Values estimated by a neural network for known or invented materials (not simulated directly).

When Mg3Ta14Mn3Si5 [P2/m] is calculated with ML-r2SCAN, the average linear thermal expansion coefficient at room temperature is 7.1 ppm/K. We ran ML-HSE06 on Sb2Se2S [R-3m, rhombohedral] and found that its estimated band gap E_g is 0.31 eV.